Values estimated by a neural network for real and hypothetical materials (not calculations)

Within ML-r²SCAN+U, VP2O7 in P21 (at 300 K) is found to have a κ_ph ∥ c of 3.2 W m⁻¹ K⁻¹.
Within ML-r2SCAN meta-GGA, YGaMoO₆ in P2₁ (temp. 300 K) is found to have a median phonon MFP for thermal transport of 20 nm.
Within ML-r2SCAN meta-GGA, AuCoPtS₄ in Imma is found to have a vibrational contribution to the free energy at 100 K of 42 meV atom⁻¹.
Within ML-r2SCAN meta-GGA, Hf3In3Al2 in P-62m is found to have a density of states at the Fermi level of 0.45 per eV per atom.